Values estimated by a neural network (not simulated directly)

Nb$_9$ZrHfC$_6$N$_5$ in C2/m
functional: ML-HSE06 hybrid DFT
predicted band gap: 0.00 eV

rubidium hydride (RbH$_2$) in C2/m
functional: ML-HSE06 hybrid DFT
predicted band gap: 4.19 eV

rubidium sodium hafnium sulfide (RbNa$_3$HfS$_4$) in P$\bar{1}$
functional: ML-HSEsol
predicted band gap: 4.10 eV

niobium vanadium nitride (Nb$_2$V$_2$N$_5$) in I4$_1$/a
functional: ML-HSE06 hybrid DFT
predicted band gap: 0.00 eV

Rb$_3$GdP$_2$O$_8$ in P$\bar{3}$m1
functional: ML-HSE06 hybrid DFT
predicted band gap: 6.50 eV

Mo$_3$As$_6$TeO$_{24}$ in R3
functional: ML-HSE06 hybrid DFT
predicted band gap: 2.11 eV

cadmium vanadium oxide (Cd$_2$V$_2$O$_7$) in P$\bar{1}$
functional: ML-HSE06 hybrid DFT
predicted band gap: 4.05 eV

lanthanum scandium phosphide (La$_2$ScP$_3$) in P$\bar{3}$m1
functional: ML-HSE06 hybrid DFT
predicted band gap: 0.00 eV

strontium bismuth cobalt oxide (Sr$_2$BiCoO$_6$) in I4/m
functional: ML-GW (G0W0@r2SCAN)
predicted band gap: 1.28 eV

ordered Na$_{0.5}$Li$_{4.5}$AgF$_6$ in Pmn2$_1$
functional: ML-HSE06 hybrid DFT
predicted band gap: 4.50 eV

Cs4H2AtBr in P2/m
functional: ML-HSE06 hybrid DFT
predicted band gap: 3.81 eV

calcium aluminum oxide (CaAl$_{24}$O$_{36}$) in Amm2
functional: ML-HSE06 hybrid DFT
predicted band gap: 2.92 eV

SnScCuSeS$_2$ in Cmcm
functional: ML-HSE06 hybrid DFT
predicted band gap: 1.48 eV

NaN4S6Br in C2/m
functional: ML-HSE06+D3
predicted band gap: 2.74 eV

AlMn$_2$Sb$_3$Te$_4$Se$_4$ in P$\bar{1}$
functional: ML-HSE06 hybrid DFT
predicted band gap: 1.22 eV

strontium copper ruthenium oxide (Sr$_4$CuRu$_3$O$_{12}$) in P$\bar{6}$m2
functional: ML-HSE06 hybrid DFT
predicted band gap: 0.98 eV

silver europium lutetium telluride (AgEuLuTe$_3$) in C2/m
functional: ML-HSE06 hybrid DFT
predicted band gap: 1.00 eV

Hf2Os4GaGe in R-3m
functional: ML-HSE06 hybrid DFT
predicted band gap: 0.00 eV

calcium magnesium vanadium oxide (CaMgV$_2$O$_4$) in P$\bar{1}$
functional: ML-HSE06 hybrid DFT
predicted band gap: 3.19 eV

CaNiGeSi2 in I4mm
functional: ML-HSE06 hybrid DFT
predicted band gap: 0.00 eV

MnWO₃ in R3̄
functional: ML-HSE06 hybrid DFT
predicted band gap: 1.14 eV

barium protactinium oxide (Ba$_2$Pa$_2$O$_7$) in Imma
functional: ML-HSEsol
predicted band gap: 4.72 eV

strontium lutetium oxide (Sr$_2$Lu$_2$O$_5$) in P4/mmm
functional: ML-GW (G0W0@r2SCAN)
predicted band gap: 3.90 eV

C$_{18}$H$_{12}$BrN$_2$O$_2$Rh in P$\bar{1}$
functional: ML-HSE06 hybrid DFT
predicted band gap: 2.68 eV

calcium gold fluoride (CaAu$_2$F$_8$) in Pnnm
functional: ML-HSE06 hybrid DFT
predicted band gap: 4.50 eV

strontium hafnium titanium oxide (SrHfTi$_2$O$_7$) in R3
functional: ML-HSE06 hybrid DFT
predicted band gap: 4.53 eV

Ti₄AlBi₂ in I4/mcm
functional: ML-HSE06 hybrid DFT
predicted band gap: 0.00 eV

potassium osmium fluoride (K$_2$OsF$_6$) in P$\bar{3}$m1
functional: ML-HSE06 hybrid DFT
predicted band gap: 2.25 eV

rubidium plutonium vanadium bromide (Rb$_2$PuVBr$_{12}$) in P2$_1$
functional: ML-HSE06 hybrid DFT
predicted band gap: 1.18 eV

CrSc$_2$RbC$_2$O$_9$ in P$\bar{1}$
functional: ML-HSE06 hybrid DFT
predicted band gap: 4.56 eV

Sn$_2$ZnLi$_2$SrTe$_6$ in I$\bar{4}$
functional: ML-HSE06 hybrid DFT
predicted band gap: 0.74 eV

intermetallic Rb$_2$AgBi in Cmcm
functional: ML-HSE06 hybrid DFT
predicted band gap: 1.42 eV